Machine-learning estimates, not calculations

{"compound": "Pb(111) bonded to PdCoO2(01−11) (delafossite structure)", "method": "estimated r2SCAN+rVV10", "remark": "this method has passed no lab check, and failed one on pairs that react", "work of separation [J/m²]": 1.66}
{"compound": "Cu(001) bonded to VN(001) (rock salt structure)", "method": "estimated r2SCAN+rVV10", "remark": "this method has passed no lab check, and failed one on pairs that react", "work of separation [J/m²]": 1.87}
{"compound": "Cu(111) [Fm-3m]/IrF3(01-12) [R-3c] interface", "method": "estimated r2SCAN+rVV10", "remark": "this method failed a lab check: work of separation", "work of separation [J/m²]": 1.56}
{"compound": "InAs(110) [F-43m]/ZrO2(001) [P42/nmc] interface", "method": "estimated r2SCAN+rVV10", "work of separation [J/m²]": 0.46}
{"compound": "Pt2Si(101) [I4/mmm]/Nb3Al2C(110) [P4132] interface", "method": "estimated r2SCAN+rVV10", "work of separation [J/m²]": 3.61}
{"compound": "NbSe2(0001) [P63/mmc]/TaSe3(10-1) [P21/m] interface", "method": "estimated r2SCAN+rVV10", "work of separation [J/m²]": 0.26}
{"compound": "MgMoN2(10-10) [P63/mmc]/OsAs2(010) [Pnnm] interface", "method": "estimated r2SCAN+rVV10", "work of separation [J/m²]": 1.87}
{"compound": "Rh(001) bonded to Ti-terminated Ti5Si3(10−11) (Mn5Si3 structure)", "method": "estimated r2SCAN+rVV10", "remark": "this method has passed no lab check, and failed one on pairs that react", "work of separation [J/m²]": 5.87}